Machine-learning estimates, not calculations

Cmce Ga(001) on Fd-3m Pd13Te3(111); ML-r2SCAN+rVV10; work of separation: 3.24 J/m²
P6/mmm LaGa2(0001) on Fddd TiSi2(010); ML-r2SCAN+rVV10; work of separation: 2.4 J/m²
TiPtGe (110) (F-43m)/CdSiAs2 (101) (I-42d); ML-r2SCAN+rVV10; work of separation: 1.61 J/m²
Fm-3m NaCl(110) on Fd-3m Mg2GeO4(110); ML-r2SCAN+rVV10; work of separation: 0.93 J/m²
SrCuAs (10-10) (P63/mmc)/ZnGa2O4 (100) (Fd-3m); ML-r2SCAN+rVV10; work of separation: 1.82 J/m²
P213 PdGa(110) on P-31m Li2ZrF6(20-21); ML-r2SCAN+rVV10 (remark: this method failed a lab check: work of separation); work of separation: 0.21 J/m²
Th (111) (Fm-3m)/LiGa (110) (Fd-3m); ML-r2SCAN+rVV10; work of separation: 1.79 J/m²
BaO (100) (Fm-3m)/CdS (100) (F-43m); ML-r2SCAN+rVV10; work of separation: 0.78 J/m²
MnP-structured NiSi (011) covered by Co (0001); ML-r2SCAN+rVV10 (remark: this method has passed no lab check, and failed one on pairs that react); work of separation: 3.53 J/m²
BaTiO3 (110) (P4mm)/Se (10-10) (P3121); ML-r2SCAN+rVV10; work of separation: 0.33 J/m²
Sr2SnS4 (010) (Ama2)/Lu2Sn2O7 (110) (Fd-3m); ML-r2SCAN+rVV10; work of separation: 1.03 J/m²
V3B4 (001) (Immm)/Ti3SiC2 (0001) (P63/mmc); ML-r2SCAN+rVV10; work of separation: 4.79 J/m²